Machine-learning estimates, not calculations

{"compound": "4H-SiC", "space_group": "P63mc", "system": "F substituting for C paired with F replacing a C atom", "method": "surrogate HSE06", "binding energy in the neutral charge state [eV]": 2.36}
{"compound": "monoclinic HfO2", "system": "Li interstitial as a nearest neighbour of substitutional W on the Hf site", "method": "surrogate HSE06", "complex binding energy for total charge +3 [eV]": -0.2}